# A fitted model's guesses for materials that may not exist (not simulated directly)

Calculations on the (011) surface plane of orthorhombic Na2SnF4·H2O in Pnma, No. 62 (from the bulk band edges) with ML-r²SCAN yield an ionization energy of 6.0 eV.
Calculations on the (10-2) surface plane of monoclinic RhAs3Se6 in P2_1/m, No. 11 (from the bulk band edges) with ML-HSE06 yield an ionization energy of 5.1 eV.